Estimates, from a fitted model

ML-estimated second-order elastic constant C13 [GPa]
Ga3Ag3Bi4Se12: 27.3
CCl3Mn: 9.9
Mn2.64Sn1.36: 33.1
P63/mmc Pr0.92Ce0.08: 15.0
SrPtF6: 22.8
GdEu6Sn4: 21.9
Nd3DyO6: 97
Ge2Cl: 11.6
CeRhAl5: 54
Cd0.03Hg0.97S: 34.8
CuGe: 70
Mg0.25Cd0.75I2: 11.3
Mn3.25Sn0.75: 36.8
F2: 2.73
P0.94As0.06: 20.2
RbYF4: 30.3
LuPSe4: 18.7
Ba2NdCu2NbO8: 75
CaHF: 36.6